Surrogate-model predictions

At the ML-predicted HSE level, the Br_O–La_Hf pair in monoclinic HfO2 (space group P2_1/c) shows a binding energy (positive if they attract) (Br_O(+1) + La_Hf(-1) → Br_O–La_Hf(0)) of 0.67 eV.
According to ML-estimated HSE, the C_Si–Cu_i pair in 4H-SiC (space group P6_3mc) has a binding energy (positive if they attract) (C_Si(0) + Cu_i(+1) → C_Si–Cu_i(+1)) of 0.79 eV.